Rough figures, taken from calculations and perturbed at random

- diamond cubic elemental silicon [Fd-3m], Cr_i-Ga_Si pair: approximate HSE E_b for Fermi level in the middle of the gap (energy cost of separating the pair) 0.32 eV
- 4H-carborundum, O_i-Al_Si pair: approximate HSE E_b for Al_Si⁻ + O_i²⁻ → (Al_Si-O_i)³⁻ (energy cost of separating the pair) -1.04 eV
- wurtzite gallium(III) nitride, Mg_Ga-C_N pair: approximate HSE (remark: the host may rearrange around C_N(+3)) E_b for C_N³⁺ + Mg_Ga⁻ → (C_N-Mg_Ga)²⁺ (energy cost of separating the pair) 2.26 eV
- m-hafnium dioxide, Cu_i-C_O pair: approximate HSE (remark: C_O–Cu_i(+5) may not be converged; a level of C_O–Cu_i may be missing) E_b for C_O⁴⁺ + Cu_i⁺ → (C_O-Cu_i)⁵⁺ (energy cost of separating the pair) 0.27 eV
- zircon-type ZrSiO4, V_O-V_O pair: approximate HSE E_b for V_O⁻ + V_O⁻ → (V_O-V_O)²⁻ (energy cost of separating the pair) 0.47 eV
- α-Al2O3 [R-3c], Y on Al's site next to a vacancy of O: approximate HSE (remark: a lower state of Y_Al–v_O(+3) may be missing) E_b for Y_Al⁺ + V_O²⁺ → (Y_Al-V_O)³⁺ (energy cost of separating the pair) 0.88 eV
- monoclinic zirconium oxide [P2_1/c], V_Zr-Si_Zr pair: approximate HSE (remark: Si_Zr–v_Zr(-4) may not be converged; v_Zr can rearrange into a lower defect) E_b for Fermi level in the middle of the gap (energy cost of separating the pair) 2.18 eV
- alpha-quartz silicon dioxide, H_i-C_Si pair: approximate HSE E_b for Fermi level at the valence band maximum (energy cost of separating the pair) 0.84 eV
- rutile stannic oxide [P4_2/mnm], V_Sn-Sb_Sn pair: approximate HSE (remark: Sb_Sn–v_Sn(+1) can rearrange into a lower defect; the host may rearrange around Sb_Sn–v_Sn(+1); Sb_Sn–v_Sn can rearrange into a lower defect; v_Sn(0) can rearrange into a lower defect; the host may rearrange around v_Sn(0); v_Sn can rearrange into a lower defect) E_b for Sb_Sn⁺ + V_Sn⁰ → (Sb_Sn-V_Sn)⁺ (energy cost of separating the pair) 0.74 eV
- β-Si3N4 [P63/m], Al on Si's site next to Ti on Si's site: approximate HSE E_b for neutral defects (energy cost of separating the pair) -0.06 eV